Estimates, from a fitted model

Columns: ML-estimated volume per atom [Å^3]; ML-estimated heat of formation [eV/at.]
PuO, 15.12 -3.01
cubic UCu2Ge (Fm-3m), 16.52 -0.30
Sr3U2S19P4, 24.6 -1.14
KNpIn5O12F, 13.53 -2.17
UAsC4Cl2O6, 19.45 -1.36
PoSr0.6Yb0.4 (Fm-3m), 37.3 -1.60
Pu2Nb, 21.1 -0.09
Ba2PaTl4As6, 28.4 -0.62
NaTmCoUS6, 20.7 -1.50
U3O5, 14.52 -3.53
As8Fe4U, 15.97 -0.41
Cs2UW1.96Mo0.04O10, 18.70 -2.60